Rough figures, taken from calculations and perturbed at random

When K(i), q = +1 in SiGe in F-43m (ordered zinc-blende) is calculated with approximate r2SCAN, the kinetic barrier to long-range diffusion (in all three dimensions) is 1.43 eV.
We ran approximate r2SCAN on vacancy-mediated antimony diffusion in SiC in F-43m (3C, on Si's site, paired with a vacancy of Si, charge +1, unpaired electrons: 2) and found that its migration barrier (in all three dimensions) is 6.4 eV.
When the +2 state of interstitial W atoms in Al2O3 in R-3c (corundum, unpaired electrons: 2) is calculated with approximate r2SCAN (remark: 1 of the search's elastic bands or relaxations gave no result, which could hide a lower path), the migration barrier (along [0 0 1]) is 3.78 eV.
We ran approximate r2SCAN on Ta migration by the interstitial mechanism in BN in P63/mmc (hexagonal, charge +2, unpaired electrons: 3) and found that its rate-limiting migration barrier (within the (0 0 1) plane) is 1.45 eV.
We ran approximate HSE06 on the interstitial Zn atom [+2] in GaP (zinc-blende) and found that its migration energy (in all three dimensions) is 0.92 eV.
We ran approximate r2SCAN on the Al interstitial with charge +1 in bulk 2H-MoS2 and found that its kinetic barrier to long-range diffusion (within the (0 0 1) plane) is 1.27 eV.
We ran approximate HSE06 on the +2 state of Mg on interstitial sites in fluorite CaF2 and found that its kinetic barrier to long-range diffusion (in all three dimensions) is 2.13 eV.
When Zr interstitial carrying total charge +4 in TiO2 (anatase) is calculated with approximate HSE06, the diffusion barrier (in all three dimensions) is 2.45 eV.
When the Si_Ta-V_Ta pair in rock-salt TaC is calculated with approximate r2SCAN (remark: The lowest form has the vacancy as far from the guest as the definition allows, so they may repel, and be kept together only by the definition), the diffusion barrier (in all three dimensions) is 4.31 eV.
We ran approximate r2SCAN on Br_int^-1 in zinc-blende CdTe and found that its activation energy for migration (in all three dimensions) is 0.92 eV.
We ran approximate r2SCAN on Nb_Ta + V_Ta complex in bcc Ta and found that its energy barrier for diffusion (excluding formation) (in all three dimensions) is 0.22 eV.
We ran approximate r2SCAN on Sb atom at an interstitial site with charge +1 in ZnS (zinc-blende) and found that its migration barrier (in all three dimensions) is 1.37 eV.
We ran approximate r2SCAN on the -2 state of S interstitial in La2O3 in P-3m1 (hexagonal) (remark: In r2SCAN a form with the displaced host atom further from the guest, or the host further rearranged, lies up to 1.2 eV below the lowest compact form; The lowest form's or the saddle's largest moves, in the smaller cell and then in HSE06, add up to over 0.8 Å, so HSE06's value is less sure) and found that its hopping barrier for long-range diffusion (within the (0 0 1) plane) is 0.67 eV.
We ran approximate HSE06 on the -3 state of N(i) in monoclinic HfO2 (remark: The r2SCAN search in 96 sites also met a path whose top is at only about 1.3 eV) and found that its migration energy (within the (1 0 0) plane) is 3.14 eV.